These calculated values have been blurred a little, so none is exact

| formula | space group | system | theory | remark | result |
|---|---|---|---|---|---|
| β-gallium oxide | C2/m | nearest-neighbor S_O–Li_Ga pair | approximate HSE06 | - | (0/2+) charge transition level below the CBM 1.86 eV |
| 4H-silicon carbide | - | nearest-neighbor H_i–Sc_Si pair | approximate HSE06 | - | (2-/0) charge transition level below the CBM 0.32 eV |
| wurtzite GaN | P63mc | As on N's site next to C on Ga's site | approximate HSE06 | As_N–C_Ga(+1) can rearrange into a lower defect; As_N–C_Ga can rearrange into a lower defect | (+/3+) charge transition level below the CBM 2.74 eV |
| HfZrO4 (HZO) | Pc | nearest-neighbor V_O–N_O pair, an ordered alloy | approximate HSE06 | a level of N_O–v_O may be missing | (3-/2-) charge transition level below the CBM 0.15 eV |
| diamond cubic Si | Fd-3m | C on Si's site next to a vacancy of Si | approximate HSE06 | - | (0/+) charge transition level below the CBM 1.04 eV |
| monoclinic hafnium oxide | - | nearest-neighbor Ti_Hf–In_Hf pair | approximate HSE06 | - | (2-/-) charge transition level below the CBM 1.63 eV |
| alpha-alumina | R-3c | nearest-neighbor Si_Al–C_Al pair | approximate HSE06 | - | (+/2+) charge transition level below the CBM 3.56 eV |
| HfSiO4 | I41/amd | La on Hf's site next to P on Si's site | approximate HSE06 | - | (0/+) charge transition level below the CBM 7.45 eV |
| wurtzite aluminum nitride | - | nearest-neighbor V_N–O_N pair | approximate HSE06 | - | (0/+) charge transition level below the CBM 1.18 eV |
| diamond (carbon) | - | nearest-neighbor O_C–Al_C pair | approximate HSE06 | Al_C–O_C(-3) may not be converged; at or just beyond a band edge in HSE06 | (3-/2-) charge transition level below the CBM -0.48 eV |
| cubic Sc2O3 | Ia-3 | Zr on Sc's site next to a vacancy of Sc | approximate HSE06 | the host may rearrange around Zr_Sc–v_Sc(+1) | (2-/+) charge transition level below the CBM 4.28 eV |
| sinoite (disilicon dinitride oxide) | - | nearest-neighbor V_Si–V_N pair | approximate HSE06 | v_N–v_Si(-1) can rearrange into a lower defect; v_N–v_Si(-2) can rearrange into a lower defect; v_N–v_Si can rearrange into a lower defect | (2-/-) charge transition level below the CBM 3.7 eV |